Output of a DFT surrogate (not calculations):

## Y₂₄Te₁₀Ir₃Au₂Se₉ (space group P4mm)
ML-r2SCAN+rVV10 results
intraband plasma frequency: 2.2 eV